Estimates, from a fitted model

# ML-estimated formation enthalpy [eV/atom]; ML-estimated Debye temperature θ_D [K]
Ba2O12PbSi3Zn3 -2.68 352
NbV3 -0.07 329
Ba2PrCl7 -2.86 213
Cd2N6 0.53 237
NbBe22 (Fd-3m) -0.11 1085
Co3F14HLiNa3 -2.47 346
KNaO -1.36 369
K4GaH7 -0.30 298